Wherever a method is named below, the value is a machine-learned estimate of what it would give, not a calculation or measurement. Some random noise has been added.

The surrogate HSE06 value of the trap binding energy (last interstitial only, all species neutral, positive if trapped) for the complex formed when one Al atom in an interstitial position joins a single Sn3V defect in Si (Fd-3m) is 3.5 eV.
Evaluating the pair binding strength (energy by which the neutral pair lies below its separate neutral constituents) for an adsorbed W atom adjacent to In occupying one Mo site in monolayer MoS2 with surrogate HSE06 gives 2.1 eV.
At the surrogate HSE06 level, the interstitial-to-cluster binding energy for interstitial O held at the vacancy-dopant cluster In4V in silicon (remark: all defects neutral) is 1.2 eV.
In surrogate HSE06, the defect binding energy (pair and separate parts all uncharged, positive means bound) associated with a pair of adjacent defects in Ge comprising the Fe interstitial and Nb occupying one Ge site is 1.6 eV.
Using surrogate r2SCAN, we find that the relaxed work of adhesion for Zn(0001) on Ta2C(01-12) (anti-CdI2 structure) with F at 12.1 atoms per nm² between them (remark: not checked against measurements) is 0.05 J/m2.
Surrogate HSE06 puts the pair dissociation energy (energy needed to split the neutral pair into isolated neutral defects) for the nearest-neighbour configuration of the Ta_i defect and C occupying one O site in SnO2 (P42/mnm) at 4.0 eV.
The short answer is that the surrogate HSE06 binding energy for an extra H atom between lattice sites with interstitial Na as its nearest neighbour in BN (P63/mmc) (remark: all defects neutral) is about 2.2 eV.
We consider a cluster of three Be substituted next to a vacancy in germanium after capturing a single Ta interstitial (remark: all defects neutral), for which the surrogate HSE06 stepwise interstitial binding energy is 2.65 eV.
For silicon containing Ba on the Si sublattice and a single Ag interstitial as nearest neighbours, we find the surrogate HSE06 complex binding energy (sum of the two neutral formation energies minus that of the neutral pair) to be 2.80 eV.
This section concerns a single N adatom and an extra Ti atom on the monolayer in adjacent positions in the monolayer MoTe2 lattice, whose association energy (energy released on pairing, with all species neutral) in surrogate HSE06 is 1.2 eV.
For reference, the surrogate r2SCAN relaxed film-substrate work of separation for Ir(111) on CaWO4(001) (scheelite structure) with Cl at an areal density of 2.4 nm^-2 between them (remark: not checked against measurements) is 0.0 J/m².
The surrogate r2SCAN data give the relaxed separation energy per unit area for CuZn(110) bonded to WSi2(001) (molybdenum disilicide structure) with 4.9 atoms/nm² of Cr in between (remark: not checked against measurements) as 2.1 J/m².
This section concerns a complex of Cr substituting for W and Cr on the W sublattice at nearest-neighbour separation in monolayer WS2 (remark: all defects neutral), whose binding energy in surrogate HSE06 is about 1.09 eV.
Property: defect binding energy (pair and separate parts all uncharged, positive means bound); system: Se on the As sublattice with Cd substituting for Ga as its nearest neighbour in zinc-blende GaAs; surrogate HSE06 value: 2.4 eV.
Checked the surrogate r2SCAN+rVV10 film-substrate work of separation (including relaxation, with the impurity remaining on the surface where it is more stable) for NiAl(110) on WB(112) (α-MoB structure) with F impurities at 1.1e15 cm⁻² between them (remark: this method has passed no lab check, and failed one on pairs that react) and got 1.1 J/m2.
We consider an extra Cu atom between lattice sites directly beside Li on the Ge sublattice in quartz-type GeO2, for which the surrogate HSE06 complex binding energy (sum of the two neutral formation energies minus that of the neutral pair) is about 6.3 eV.
